Surrogate-model predictions

Crystal & Symmetry & Case & Functional & Migration barrier [eV] \\
\hline
zinc-blende gallium arsenide & - & V$_\text{As}$-mediated Te$_\text{As}$ diffusion, q = 0 & ML-DFT-HSE06 & 2.96 \\
ZnTe & F-43m & C migration by the interstitial mechanism, zinc-blende, charge -1 & surrogate DFT-r2SCAN & 0.58 \\
zinc-blende gallium antimonide & - & strontium hopping between interstitial positions, q = +2 & estimated DFT-r2SCAN & 1.34 \\
Si2N2O & Cmc21 & Cr migration by the interstitial mechanism, orthorhombic, charge +3 & ML-predicted DFT-r2SCAN & 0.81 \\
tetragonal zirconium dioxide & - & helium hopping between interstitial positions, q = 0 & estimated DFT-r2SCAN & 1.26 \\
β-gallium(III) oxide & - & helium hopping between interstitial positions, q = 0 & estimated DFT-HSE06 & 0.54 \\
SiC & P63mc & Ru migration by the interstitial mechanism, 4H, charge +1 & estimated DFT-r2SCAN & 2.57 \\
ZrN & Fm-3m & Cl migration by the vacancy mechanism, rock-salt, on Zr's site, paired with a vacancy of Zr & surrogate DFT-r2SCAN & 3.36 \\
wurtzite gallium nitride & - & chlorine hopping between interstitial positions, q = +3 & ML-estimated DFT-r2SCAN & 1.53 \\
bixbyite indium(III) oxide & - & titanium hopping between interstitial positions, q = +2 & ML-predicted DFT-r2SCAN & 1.67 \\
corundum aluminum oxide & - & arsenic hopping between interstitial positions, q = 0 & ML-estimated DFT-r2SCAN & 1.6 \\
SrTiO3 & I4/mcm & Cl migration by the interstitial mechanism, tetragonal, charge +3 & surrogate DFT-r2SCAN & 1.45 \\
MoS2 & P63/mmc & W migration by the interstitial mechanism, bulk 2H, charge +2 & ML-predicted DFT-r2SCAN & 1.27 \\
WS2 & P63/mmc & Zr migration by the interstitial mechanism, bulk 2H, charge +1 & ML-DFT-r2SCAN & 1.47 \\
monoclinic hafnia & - & bismuth hopping between interstitial positions, q = +5 & surrogate DFT-r2SCAN & 2.4 \\
ZnS & F-43m & F migration by the interstitial mechanism, zinc-blende, charge -1 & ML-DFT-r2SCAN & 1.2 \\
Ge & Fd-3m & Ru migration by the vacancy mechanism, diamond-cubic, on Ge's site, paired with a vacancy of Ge, charge +1 & surrogate DFT-r2SCAN & 1.41 \\
diamond-cubic silicon & - & beryllium hopping between interstitial positions, q = 0 & ML-DFT-HSE06 & 0.66 \\
cuprite copper(I) oxide & - & ruthenium hopping between interstitial positions, q = +3 & estimated DFT-r2SCAN & 1.16 \\
zinc-blende cadmium telluride & - & germanium hopping between interstitial positions, q = +2 & surrogate DFT-r2SCAN & 0.77 \\
diamond-cubic carbon & - & beryllium hopping between interstitial positions, q = +2 & ML-predicted DFT-r2SCAN & 0.86 \\
hexagonal lanthana & - & tellurium hopping between interstitial positions, q = +6 & estimated DFT-HSE06 & 1.99 \\
TiO2 & P42/mnm & Co migration by the interstitial mechanism, rutile, charge +2 & ML-predicted DFT-r2SCAN & 1.18 \\
InP & F-43m & Pd migration by the interstitial mechanism, zinc-blende, charge +2 & ML-predicted DFT-HSE06 & 0.88 \\